Estimates from a network trained on simulations for materials that may not exist (not simulated directly):

BaSc3InP2(001) (space group P4/nmm, tetragonal)
functional: ML-r2SCAN
surface energy: 0.26 J/m²

Ca2Mg(BO3)2(11-20) (space group R-3m, rhombohedral)
functional: ML-r2SCAN
surface energy: 0.97 J/m²

CuB2NH2Br(01-1) (space group P-1, triclinic)
functional: ML-r²SCAN+rVV10
surface energy: 0.16 J/m²

Sc4ThSb5(310) (space group I4/m, tetragonal)
functional: ML-PBEsol
surface energy: 0.65 J/m²

LiInSn2P4(001) (space group I-4, tetragonal)
functional: ML-r2SCAN
surface energy: 0.79 J/m²

CuSnTe2(111) (space group P4/mmm, tetragonal)
functional: ML-r2SCAN
surface energy: 0.23 J/m²

RbLiTe(100) (space group P-1, triclinic)
functional: ML-r²SCAN+rVV10
surface energy: 0.29 J/m²

Mg3BSe3(0001) (space group R-3c, rhombohedral)
functional: ML-r²SCAN+U
surface energy: 0.38 J/m²

Y2Se(130) (space group Cmcm, orthorhombic)
functional: ML-r²SCAN+rVV10
surface energy: 0.94 J/m²

CrCu6O8(110) (space group Fm-3m, cubic)
functional: ML-r²SCAN+U+rVV10
surface energy: 1.14 J/m²

CaAl2ThO6(01-15) (space group R32, rhombohedral)
functional: ML-r2SCAN
surface energy: 1.52 J/m²

CoAlGe2Te6 (space group R3), (10-17) surface
functional: ML-r²SCAN+rVV10
surface energy: 0.42 J/m²

NdOsSi3(001) (space group I4mm, tetragonal)
functional: ML-RPBE
surface energy: 1.33 J/m²

K2ThOs4Si4(001) (space group I4/mmm, tetragonal)
functional: ML-r2SCAN
surface energy: 0.09 J/m²

MgFeRh4Zn2 (space group P4/mmm), (110) surface
functional: ML-r2SCAN
surface energy: 2.00 J/m²

Mg3AuIn (space group C2/m), (10-1) surface
functional: ML-r2SCAN
surface energy: 0.72 J/m²